Estimates, from a fitted model

# ML-estimated band gap [eV]; ML-estimated Young's modulus [gigapascals]
cerium calcium mercury phosphide Ce0.85Ca0.15Hg3P3: 0.57 72
indium gallium copper selenide In0.62Ga0.38CuSe2: 1.21 66
ZrP1.4V0.6H6O10: 3.63 58
indium copper mercury sulfide InCuHg2S4: 0.82 54
yttrium scandium nitride Y0.6Sc0.4N: 1.43 334
copper gallium chromium oxide CuGa0.2Cr0.8O2: 2.99 153
Na2In2SiSe6: 2.64 27.9
LiSbCdS4: 2.40 36.3
sodium potassium arsenide Na2.88K0.12As: 1.02 34.0
C2Cl4HLa2: 4.04 41.7
orthorhombic praseodymium calcium manganese oxide Pr0.06Ca0.94MnO3 (space group Pnma): 1.48 241
Cu2ZnSn0.2Ge0.8S4: 1.98 88
lithium copper pyrophosphate: 3.31 71
As3.99Si0.01Se3S3: 2.08 29.0
potassium cadmium mercury sulfide K2Cd0.15Hg5.85S7: 1.66 34.4
AlWN3: 2.48 166
calcium zinc oxide CaZn2O2: 2.77 135
BaISe: 2.32 30.5
KSnP: 1.06 46.6
BaZrS1.62Se1.38: 1.48 76
Al0.66NY0.34: 4.05 226
hexagonal aluminum indium nitride Al0.7In0.3N (space group P6_3mc): 3.65 250
aluminum silicide AlSi12: 0.85 129
Al0.77In0.23As0.66Sb0.34: 1.64 84